Estimates, from a fitted model

Columns: ML-estimated Young's modulus [gigapascals]; ML-estimated Debye characteristic temperature [K]; ML-estimated total thermal conductivity [W m⁻¹ K⁻¹]
SrSnS₃ (strontium tin sulfide) = 70, 290, 1.02
Ti0.22W0.78C = 555, 640, 41.6
HfTi₂O₆ (hafnium titanium oxide) = 238, 560, 3.40
TiNi₂Sb₂Ir = 146, 290, 7.3
Zr₀.₈₁W₀.₁₉C (zirconium tungsten carbide) = 432, 650, 19.6
Rh3In = 186, 290, 24.2
Ti₀.₄₃Ta₀.₅₇B₂ (titanium tantalum boride) = 586, 810, 86
Ti0.22V0.78 = 98, 340, 14.9
Hf3SnMo3C5 = 288, 420, 15.8
LuCu6Si6 = 176, 430, 26.8
Mn6Cu16Si7 = 184, 420, 16.8
Gd₃NdPt₄Sb₃ (gadolinium neodymium platinum antimonide) = 111, 220, 6.2
Ce₃AlC (cerium aluminum carbide) = 83, 230, 2.66
Rh₄Se₅ (rhodium selenide) = 115, 270, 2.18
intermetallic PrInAg₁.₈Ru₀.₂ = 72, 190, 14.9
Ti0.53V0.47C = 479, 910, 30.1
LiErGe₂ (lithium erbium germanide) = 94, 290, 13.3
Ba₈Cu₂.₈₄GaGe₄₂.₁₆ (barium copper gallium germanide) = 72, 260, 7.2
La₀.₆₆₇Er₀.₆₆₇Lu₀.₆₆₇SiGeO₇ = 156, 430, 2.38
intermetallic Zr₂.₆₉Ni₂Sn₀.₃₁ = 145, 310, 8.8
Ir₀.₈₇₇₅Rh₀.₀₉₇₅Mn₁.₀₅Te₀.₉₇₅ (iridium rhodium manganese telluride) = 89, 200, 6.5
Pt0.74Rh0.26 = 216, 280, 61
Rb₀.₁₁Cs₁.₈₉PdC₂ (rubidium cesium palladium carbide) (P-3m1) = 31.4, 160, 1.74
Ti0.3V0.7C = 478, 940, 29.2
Y₃SiN = 173, 410, 13.6
Ta₀.₈₂Ti₇.₁₈O₀.₀₂ (tantalum titanium oxide) = 106, 300, 11.7
Ti₂Zr₂.₅₅Hf₀.₄₅B₂As₃ = 240, 440, 13.5
YbSi2Ir3 = 246, 300, 14.8
Ti₃Al₁.₁O₀.₇₂N₁.₀₈ = 273, 640, 8.0
PdLaSeO = 92, 250, 3.14
Al0.2In0.6Rh6.32W0.88 (Pm-3m) = 319, 390, 27.6
intermetallic Hf₀.₁Ti₀.₉ = 120, 340, 16.3